Neural-network predictions for materials that may not exist

When LuOPRu in P4/nmm is calculated with ML-r2SCAN, the Debye temperature from the first moment of the phonon density of states is 516 K. We ran ML-r2SCAN on CaFeN2 in Cmce and found that its Debye temperature from the first moment of the phonon density of states is 662 K. When Mg14NiO16V in P63/mmc is calculated with ML-r2SCAN+U, the Debye temperature from the first moment of the phonon density of states is 758 K. We ran ML-r2SCAN on Fe3Ga21HfMn27Zr2 in C2/c and found that its Debye temperature from the first moment of the phonon density of states is 333 K.